Machine-learning estimates, not calculations

ML-predicted r²SCAN+rVV10 predicts that the WSi<sub>2</sub>(001)–Ru(0001) interface (remark: this method has passed no lab check, and failed one on pairs that react) has a work of separation W<sub>sep</sub> of 4.63 J m⁻². ML-predicted r²SCAN+rVV10 gives Mo<sub>3</sub>Te<sub>4</sub>(10-11) (R-3) covered by ZrS(001) (P4/nmm) a work of separation W<sub>sep</sub> of 0.7 J m⁻². ML-predicted r²SCAN+rVV10 gives ScAl<sub>3</sub>(100) (Pm-3m) covered by Ho(10-10) (P6<sub>3</sub>/mmc) a work of separation W<sub>sep</sub> of 2.67 J m⁻². ML-predicted r²SCAN+rVV10 predicts that CdS(0001)A (P6<sub>3</sub>mc) covered by Zr(0001) (P6<sub>3</sub>/mmc) (remark: this method failed a lab check: work of separation) has a work of separation W<sub>sep</sub> of 2.77 J m⁻². ML-predicted r²SCAN+rVV10 gives Ta<sub>5</sub>Ge<sub>3</sub>(110) (I4/mcm) covered by PrCd(100) (Pm-3m) a work of separation W<sub>sep</sub> of 2.95 J m⁻². ML-predicted r²SCAN+rVV10 gives AlF<sub>3</sub>(0001) (R-3c) covered by YH<sub>2</sub>(111) (Fm-3m) (remark: this method failed a lab check: work of separation) a work of separation W<sub>sep</sub> of 0.67 J m⁻². ML-predicted r²SCAN+rVV10 predicts that CoF<sub>2</sub>(110) (P4<sub>2</sub>/mnm) covered by NbP(001) (I4<sub>1</sub>md) (remark: this method failed a lab check: work of separation) has a work of separation W<sub>sep</sub> of 2.1 J m⁻². ML-predicted r²SCAN+rVV10 predicts that Ba<sub>4</sub>As<sub>2</sub>O(110) (I4/mmm) covered by TiSi<sub>2</sub>(010) (Cmcm) (remark: this method failed a lab check: work of separation) has a work of separation W<sub>sep</sub> of 0.88 J m⁻². ML-predicted r²SCAN+rVV10 gives P-3m1 SiTe2(0001) on Pm-3m SrHg(111) a work of separation W<sub>sep</sub> of 1.25 J m⁻². ML-predicted r²SCAN+rVV10 gives Li<sub>2</sub>AgSb(110) (F-43m) covered by TmIn<sub>3</sub>(100) (Pm-3m) (remark: this method failed a lab check: work of separation) a work of separation W<sub>sep</sub> of 1.24 J m⁻². ML-predicted r²SCAN+rVV10 gives ZnIn<sub>2</sub>Se<sub>4</sub>(100) (I-4) covered by SrHfO<sub>3</sub>(010) (Pnma) a work of separation W<sub>sep</sub> of 0.39 J m⁻². ML-predicted r²SCAN+rVV10 predicts that SiO<sub>2</sub>(01-11) (P3<sub>2</sub>21) covered by Ni(100) (Fm-3m) (remark: this method failed a lab check: work of separation) has a work of separation W<sub>sep</sub> of 2.04 J m⁻². ML-predicted r²SCAN+rVV10 predicts that the CdF<sub>2</sub>(110)–Cu(001) interface (remark: this method failed a lab check: a work of adhesion's change between two substrates) has a work of separation W<sub>sep</sub> of 1.09 J m⁻². ML-predicted r²SCAN+rVV10 predicts that ZrMo<sub>2</sub>(110) (Fd-3m) covered by Pt<sub>3</sub>Si(10-1) (C2/m) has a work of separation W<sub>sep</sub> of 5.61 J m⁻². ML-predicted r²SCAN+rVV10 gives Ge<sub>2</sub>Sb<sub>2</sub>Te<sub>5</sub>(0001) (P-3m1) covered by MoSe<sub>2</sub>(0001) (P6<sub>3</sub>/mmc) a work of separation W<sub>sep</sub> of 0.28 J m⁻². ML-predicted r²SCAN+rVV10 gives GdTaO<sub>4</sub>(001) (P2/c) covered by Nb<sub>3</sub>Te(100) (Pm-3n) (remark: this method failed a lab check: work of separation) a work of separation W<sub>sep</sub> of 1.73 J m⁻².